Compound, Space group, System, Method, Work function [eV]
Fr6Cl5, C2/m, (11-3) surface, ML-r²SCAN, 1.83